Estimates, from a fitted model

Columns: ML-estimated electron effective mass [m₀]; ML-estimated coefficient of linear thermal expansion [10⁻⁶/K]; ML-estimated formation enthalpy [eV/atom]; ML-estimated static dielectric constant
KGa5S8 | 0.336 12.0 -1.05 9.7
AlIn3As4 | 0.0501 5.4 -0.37 13.4
Al0.25N0.75 | 1.19 14.4 -0.18 7.5
Be2GaO5Sc | 0.88 7.6 -3.07 11.4
BaAuS | 0.377 14.9 -1.40 15.3
Al2CdRuSe6 | 1.44 8.9 -0.75 10.9
ScCrS3 | 1.30 11.0 -1.52 16.6
MgSm2Te4 | 0.390 10.9 -1.45 15.0
Li9BeSnAs3P2 | 0.427 19.5 -0.68 13.4
CaKSb | 0.54 21.2 -0.92 11.3
NaCdSb | 0.155 29.5 -0.38 23.0
Rb3CdB5O10 | 0.59 19.0 -2.45 5.9
MgAs2Ge | 0.096 5.2 -0.34 12.2
Tl3SbSe3 | 0.325 22.4 -0.35 34.2
Fm-3m FCl | 2.80 43.3 -0.46 3.68
Ca0.91Sn0.09Se | 0.450 15.6 -2.11 12.9
Pb0.88Sn0.12Se | 0.0475 19.8 -0.49 292
CGe | 0.376 3.4 0.12 10.1
P-42_1m RbInTiO4 | 0.93 11.5 -2.54 10.9
Hf3Zn2Be2Te4S6 | 0.52 11.2 -1.19 19.4
Eu0.83Fe0.17Se | 0.57 14.6 -1.96 12.8
Sr2Zn3O5 | 0.364 11.8 -2.31 13.7
Ba0.85Sn0.15S | 0.61 14.8 -2.09 15.7
Al5AgS8 | 0.54 9.1 -1.22 8.1